an Al0.5Ga0.5As0.875P0.125/ZnS0.5Se0.25Te0.25 heterostructure on a (110) Ge substrate was studied in ML-HSE06+SOC (remark: this method failed a lab check), where its CBO (ZnS0.5Se0.25Te0.25 − Al0.5Ga0.5As0.875P0.125) equals -0.3 eV. Within ML-HSE06+SOC, In0.125Al0.75Ga0.125N/Al0.3125Ga0.6875N on Al0.5Ga0.5N(10−10) (remark: this method failed a lab check) is found to have a CBO (Al0.3125Ga0.6875N − In0.125Al0.75Ga0.125N) of 0.0 eV. Within ML-HSE06+SOC, an AlAs/In0.625Al0.375As0.1875P0.8125 heterostructure on a (001) In0.375Al0.625As substrate (remark: this method failed a lab check) is found to have a CBO (In0.625Al0.375As0.1875P0.8125 − AlAs) of 0.1 eV. a ZnSTe (Te fraction 0.375)/AlGaP (Al fraction 0.9375) heterostructure on a (001) In0.25Al0.75As substrate was studied in ML-HSE06+SOC (remark: this method failed a lab check), where its CBO (Al0.9375Ga0.0625P − ZnS0.625Te0.375) equals -0.4 eV. Within ML-HSE06+SOC, Si0.96875Ge0.03125/Si0.25Ge0.75 on Si0.5Ge0.5(001) (remark: this method failed a lab check) is found to have a CBO (Si0.25Ge0.75 − Si0.96875Ge0.03125) of 0.6 eV. Within ML-HSE06+SOC, an InGaAs (In fraction 0.75)/In0.5Al0.5As0.5P0.5 heterostructure on a (001) InP substrate (remark: this method failed a lab check) is found to have a CBO (In0.5Al0.5As0.5P0.5 − In0.75Ga0.25As) of 0.9 eV. Within ML-HSE06+SOC, a SiGe (Ge fraction 0.46875)/Zn0.3125Mg0.6875S0.875Te0.125 heterostructure on a (001) Ge substrate (remark: this method failed a lab check) is found to have a CBO (Zn0.3125Mg0.6875S0.875Te0.125 − Si0.53125Ge0.46875) of 0.5 eV. an In0.1875Al0.0625Ga0.75As/GaAsSb (Sb fraction 0.6875) heterostructure on a (001) GaAs substrate was studied in ML-HSE06+SOC (remark: this method failed a lab check), where its CBO (GaAs0.3125Sb0.6875 − In0.1875Al0.0625Ga0.75As) equals 0.3 eV. an InAlAs (In fraction 0.125)/InGaAs (In fraction 0.0625) heterostructure on a (001) InP substrate was studied in ML-HSE06+SOC (remark: this method failed a lab check), where its CBO (In0.0625Ga0.9375As − In0.125Al0.875As) equals -0.5 eV. an InP/In0.6875Al0.1875Ga0.125As0.5P0.5 heterostructure on a (001) InP substrate was studied in ML-HSE06+SOC (remark: this method failed a lab check), where its CBO (In0.6875Al0.1875Ga0.125As0.5P0.5 − InP) equals 0.0 eV. a SiGe (Ge fraction 0.96875)/HgZnS (Hg fraction 0.3125) heterostructure on a (110) GaAs substrate was studied in ML-HSE06+SOC (remark: this method failed a lab check), where its CBO (Hg0.3125Zn0.6875S − Si0.03125Ge0.96875) equals -0.4 eV. Within ML-HSE06+SOC, a Si0.8125Ge0.15625Sn0.03125/GeSn (Sn fraction 0.03125) heterostructure on a (110) Si0.5625Ge0.4375 substrate (remark: this method failed a lab check) is found to have a CBO (Ge0.96875Sn0.03125 − Si0.8125Ge0.15625Sn0.03125) of 0.2 eV. an In0.9375Al0.0625As0.5625P0.4375/HgZnSe (Hg fraction 0.0625) heterostructure on a (001) GaAs substrate was studied in ML-HSE06+SOC (remark: this method failed a lab check), where its CBO (Hg0.0625Zn0.9375Se − In0.9375Al0.0625As0.5625P0.4375) equals 0.3 eV. In0.125Al0.625Ga0.25N/Al0.625Ga0.375N on GaN(0001) was studied in ML-HSE06+SOC (remark: this method failed a lab check), where its CBO (Al0.625Ga0.375N − In0.125Al0.625Ga0.25N) equals 0.4 eV. Within ML-HSE06+SOC, In0.3125Ga0.6875Sb/Cd0.375Mg0.625S0.75Se0.125Te0.125 on In0.25Ga0.75Sb(001) (remark: this method failed a lab check) is found to have a CBO (Cd0.375Mg0.625S0.75Se0.125Te0.125 − In0.3125Ga0.6875Sb) of 0.2 eV. Within ML-HSE06+SOC, an AlGaN (Al fraction 0.125)/InGaN (In fraction 0.25) heterostructure on a (0001) AlN substrate (remark: this method failed a lab check) is found to have a CBO (In0.25Ga0.75N − Al0.125Ga0.875N) of -0.9 eV. Within ML-HSE06+SOC, a GaN/MgZnO (Mg fraction 0.25) heterostructure on a (0001) GaN substrate (remark: this method failed a lab check) is found to have a CBO (Mg0.25Zn0.75O − GaN) of 0.0 eV. Within ML-HSE06+SOC, an InAlAs (In fraction 0.6875)/GaAsSb (Sb fraction 0.375) heterostructure on a (001) InAs0.6875P0.3125 substrate (remark: this method failed a lab check) is found to have a CBO (GaAs0.625Sb0.375 − In0.6875Al0.3125As) of 0.0 eV. an In0.125Al0.125Ga0.75Sb/In0.375Al0.5Ga0.125As0.5Sb0.5 heterostructure on a (110) GaSb substrate was studied in ML-HSE06+SOC (remark: this method failed a lab check), where its CBO (In0.375Al0.5Ga0.125As0.5Sb0.5 − In0.125Al0.125Ga0.75Sb) equals -0.2 eV. an In0.375Al0.625As0.375P0.625/In0.0625Al0.75Ga0.1875As0.8125P0.1875 heterostructure on a (110) GaAs substrate was studied in ML-HSE06+SOC (remark: this method failed a lab check), where its CBO (In0.0625Al0.75Ga0.1875As0.8125P0.1875 − In0.375Al0.625As0.375P0.625) equals 0.1 eV. an In0.25Al0.25Ga0.5As/AlGaSb (Al fraction 0.1875) heterostructure on a (110) In0.25Al0.75Sb substrate was studied in ML-HSE06+SOC (remark: this method failed a lab check), where its CBO (Al0.1875Ga0.8125Sb − In0.25Al0.25Ga0.5As) equals 0.9 eV. Within ML-HSE06+SOC, an InGaP (In fraction 0.25)/GaAsP (P fraction 0.6875) heterostructure on a (001) Ge substrate (remark: this method failed a lab check) is found to have a CBO (GaAs0.3125P0.6875 − In0.25Ga0.75P) of -0.1 eV. Within ML-HSE06+SOC, an AlAs/In0.1875Al0.0625Ga0.75As0.375P0.625 heterostructure on a (001) In0.125Ga0.875As substrate (remark: this method failed a lab check) is found to have a CBO (In0.1875Al0.0625Ga0.75As0.375P0.625 − AlAs) of 0.0 eV. Within ML-HSE06+SOC, a ZnCdSe (Zn fraction 0.1875)/InAlP (In fraction 0.5625) heterostructure on a (001) InP substrate (remark: this method failed a lab check) is found to have a CBO (In0.5625Al0.4375P − Zn0.1875Cd0.8125Se) of 0.7 eV. a SiGe (Ge fraction 0.5)/In0.75Ga0.25As0.1875P0.8125 heterostructure on a (001) In0.25Ga0.75As substrate was studied in ML-HSE06+SOC (remark: this method failed a lab check), where its CBO (In0.75Ga0.25As0.1875P0.8125 − Si0.5Ge0.5) equals 0.2 eV. a CdMgS (Cd fraction 0.4375)/MgSe heterostructure on a (001) Zn0.875Cd0.125Te substrate was studied in ML-HSE06+SOC (remark: this method failed a lab check), where its CBO (MgSe − Cd0.4375Mg0.5625S) equals 0.5 eV. an InAlAs (In fraction 0.3125)/In0.875Ga0.125As0.3125P0.6875 heterostructure on a (110) InP substrate was studied in ML-HSE06+SOC (remark: this method failed a lab check), where its CBO (In0.875Ga0.125As0.3125P0.6875 − In0.3125Al0.6875As) equals -0.5 eV. Within ML-HSE06+SOC, an InGaAs (In fraction 0.625)/HgZnTe (Hg fraction 0.0625) heterostructure on a (001) InP substrate (remark: this method failed a lab check) is found to have a CBO (Hg0.0625Zn0.9375Te − In0.625Ga0.375As) of 1.4 eV. Within ML-HSE06+SOC, a ZnSTe (Te fraction 0.875)/InGaP (In fraction 0.875) heterostructure on a (110) InP substrate (remark: this method failed a lab check) is found to have a CBO (In0.875Ga0.125P − ZnS0.125Te0.875) of -1.0 eV. Within ML-HSE06+SOC, a SiGe (Ge fraction 0.125)/GaAsSb (Sb fraction 0.5) heterostructure on a (001) GaAs0.1875P0.8125 substrate (remark: this method failed a lab check) is found to have a CBO (GaAs0.5Sb0.5 − Si0.875Ge0.125) of 0.3 eV. an In0.3125Ga0.6875As0.75P0.25/In0.1875Al0.8125As0.875P0.125 heterostructure on a (001) GaAs substrate was studied in ML-HSE06+SOC (remark: this method failed a lab check), where its CBO (In0.1875Al0.8125As0.875P0.125 − In0.3125Ga0.6875As0.75P0.25) equals 0.3 eV. Si0.5625Ge0.4375/Si0.125Ge0.875 on Si0.75Ge0.25(001) was studied in ML-HSE06+SOC (remark: this method failed a lab check), where its CBO (Si0.125Ge0.875 − Si0.5625Ge0.4375) equals 0.2 eV.